## a-Ge–Sb–Te–S (66 at.% Ge, 8 at.% Sb, 16 at.% Te and 10 at.% S)
ML-DFT-r2SCAN results
remark: a learned potential made the glass
static dielectric constant: 27

## La<sub>3</sub>ScO<sub>6</sub> [R-3, rhombohedral], neutral vacancy on the lanthanum sublattice, La-rich
ML-DFT-r2SCAN results
defect formation energy: 12.5 eV

## a-SiYTiO<sub>x</sub> (Si:Y:Ti = 75:20:5)
ML-DFT-r2SCAN results
remark: a learned potential made the glass
formation energy: -3.1 eV/atom

## NaNiC<sub>2</sub> (102) [Amm2, orthorhombic]
ML-DFT-PBEsol results
surface energy: 0.7 J/m2

## MoNi<sub>5</sub>Pt<sub>6</sub> [Immm, orthorhombic]
ML-DFT-r2SCAN results
plasma frequency: 3.6 eV

## SrSnO<sub>3</sub>–LaIn<sub>x</sub>Lu<sub>1−x</sub>O<sub>3</sub> (x = 0.5) heterointerface, (001) orientation, at the in-plane lattice constant of NdScO<sub>3</sub>
an ML model of a dielectric-dependent hybrid+SOC results
remark: this method failed a lab check
hole barrier from the first layer into the second: -1.1 eV

## Cs3KO6Ti2 [P-1, triclinic]
ML-DFT-r2SCAN results
bulk modulus: 35 GPa

## IrSn/6H-SiC(000-1) interface
ML-r²SCAN with HSE06 band edges results
remark: this method failed a lab check
electron barrier: 1.2 eV

## CoPt(100) [P4/mmm]/InSb(100) [F-43m]
ML-r²SCAN+rVV10 with HSE06 band edges results
remark: this method failed a lab check
electron barrier: 0.0 eV

## Sc<sub>5</sub>HgTl<sub>3</sub> [R-3m, rhombohedral]
ML-r²SCAN, from the Fermi surface results
mean plasma frequency: 2.1 eV

## Ti(10-10)/monolayer h-BN junction
ML-r²SCAN+rVV10 with HSE06 band edges results
remark: this method failed a lab check
electron barrier: 1.8 eV

## LuAg(CO<sub>3</sub>)<sub>2</sub> [C2/c, monoclinic]
ML-DFT-r2SCAN results
energy of formation: -1.9 eV/atom

## amorphous SiO<sub>2</sub>/HfO<sub>2</sub> stack with an oxide layer whose cations are 50% tantalum and 50% thallium
ML-DFT-r2SCAN results
remark: a learned potential made the glass; this method failed a lab check; the HfO2 is largely crystalline
threshold shift: -0.67 V

## Cd(0001) on VB(111) (CrB structure)
ML-r²SCAN+rVV10 results
remark: this method failed a lab check
work of separation: 1.9 J/m²

## Pt(111) on NbSi<sub>2</sub>(11−21)
ML-r²SCAN+rVV10 results
remark: this method failed a lab check
work of separation: 4.7 J/m²

## La<sub>4</sub>Tl<sub>6</sub>Te<sub>5</sub>S<sub>2</sub>O<sub>32</sub> [Fdd2, orthorhombic]
ML-GW (G0W0 from r²SCAN) results
estimated band gap: 3.9 eV

## Y<sub>4</sub>SiS<sub>2</sub> [Cmcm, orthorhombic]
ML-r²SCAN+rVV10 results
plasma frequency: 2.3 eV

## a-WTiO<sub>x</sub> (W:Ti = 50:50)
ML-DFT-r2SCAN results
remark: a learned potential made the glass
static dielectric constant: 17

## Y<sub>x</sub>Bi<sub>1−x</sub>ScO<sub>3</sub> (x = 0.5)–BaTiO<sub>3</sub> heterointerface, (001) orientation, at the in-plane lattice constant of K<sub>0.5</sub>Ag<sub>0.5</sub>NbO<sub>3</sub>
an ML model of a dielectric-dependent hybrid+SOC results
remark: this method failed a lab check
hole barrier from the first layer into the second: 0.7 eV

## PbSe (lead monoselenide) [Pnma, orthorhombic], bromine on the selenium site, in the growth that favours it most
ML-r²SCAN+rVV10 with HSE06 band edges results
remark: further charges may be stable
formation energy with Fermi level in mid gap: -0.2 eV

## Mg<sub>2</sub>TiRh<sub>4</sub>In [P4/mmm, tetragonal]
ML-DFT-r2SCAN results
estimated band gap: 0.0 eV

## BaCuTe2O7 [Ama2], (010) surface, from the bulk band edges
ML-DFT-HSE06 results
ionization energy: 6.1 eV

## AgCuS(001) [Cmcm]/PbI<sub>2</sub>(0001) [P6<sub>3</sub>mc] [4H polytype] interface
ML-r²SCAN+rVV10 with HSE06 band edges results
valence offset (film less substrate): 1.9 eV

## Sc<sub>2</sub>Rh<sub>2</sub>InPo [I-42d, tetragonal]
ML-DFT-r2SCAN results
bulk modulus: 109 GPa

## amorphous As34Sb14Se52
an ML model of a learned potential results
density: 4.6 g/cm³

## MoPd<sub>6</sub>Pt<sub>2</sub> [C2/m, monoclinic]
ML-DFT-r2SCAN results
plasma frequency: 3.6 eV

## monolayer SnS on HfSiS
ML-r²SCAN+rVV10 with HSE06 band edges results
remark: this method failed a lab check
electron barrier: 1.6 eV

## Tl<sub>2</sub>PtI<sub>2</sub>Cl<sub>4</sub> [P-1, triclinic]
ML-r²SCAN+rVV10 results
mean electron mass: 0.6 m_e

## La5AgCr4 [P4/mmm]
ML-DFT-r2SCAN results
plasma frequency: 2.7 eV

## WNiPd [Imm2]
ML-DFT-r2SCAN results
shear modulus: 107 GPa

## ZrIn<sub>2</sub>MgO<sub>6</sub> [P1, triclinic]
ML-r²SCAN+U results
energy of formation: -2.6 eV/atom

## TbRu4Sn6 [I-42m]
ML-DFT-r2SCAN results
plasma frequency: 1.5 eV